Rough figures, taken from calculations and perturbed at random

hexagonal lanthanum oxide, Si atom occupying a La lattice site next to a Si atom occupying a La lattice site by approximate hybrid DFT (HSE06) (remark: the host may rearrange around Si_La–Si_La(-2)) → (0/2-) transition level above the valence band 4.44 eV
diamond cubic silicon, Sb substitutional next to a Si self-interstitial by approximate hybrid DFT (HSE06) → pair binding energy (($\mathrm{Sb_{Si}}$-$\mathrm{Si_{i}}$)$^{3+}$ from $\mathrm{Sb_{Si}}^{+}$ + $\mathrm{Si_{i}}^{2+}$, positive means attraction) -0.72 eV
orthorhombic yttrium fluoride in No. 62, $\mathrm{B_{i}}$ diffusion, triply positive by approximate DFT (r2SCAN) → migration barrier along [0 1 0] 0.94 eV
4H-SiC in P63mc, Al on Si's site next to interstitial C by approximate hybrid DFT (HSE06) → pair binding energy (($\mathrm{Al_{Si}}$-$\mathrm{C_{i}}$)$^{2-}$ from $\mathrm{Al_{Si}}^{-}$ + $\mathrm{C_{i}}^{-}$, positive means attraction) 0 eV